Rough figures, taken from calculations and perturbed at random.

We consider Be in place of Ge or Si at the interface of Si0.5Ge0.5 on Ge(001) (0.78×10¹⁴ per cm²) (remark: the alloy is an ordered stand-in), for which the approximate r2SCAN meta-GGA ΔE_seg (Si0.5Ge0.5 bulk → interface) is -0.39 eV.
If you need the energy of segregation from the silicon interior to the interface for indium occupying Ge or Si lattice sites at the interface of Si0.75Ge0.25 on (110)-oriented silicon (0.6×10¹⁴ per cm²) (remark: the alloy is an ordered stand-in), approximate r2SCAN meta-GGA gives -0.10 eV.
Checked the approximate r2SCAN meta-GGA ΔE_seg (In0.5Al0.5As bulk → interface) for Al- or In-site Sn at the In0.5Al0.5As-on-InP(001) interface (1.43×10¹⁴ per cm²) and got 0.02 eV.
For Al- or Ga-site Si at the Al0.5Ga0.5As-on-GaAs(001) interface (0.78×10¹⁴ per cm²), approximate r2SCAN meta-GGA gives the ΔE_seg (GaAs bulk → interface) as 0.08 eV.
Using approximate r2SCAN meta-GGA, we find that the ΔE_seg (InP bulk → interface) for As- or P-site Te at the In0.5Al0.5As-on-InP(001) interface (1.43×10¹⁴ per cm²) is 0.0 eV.
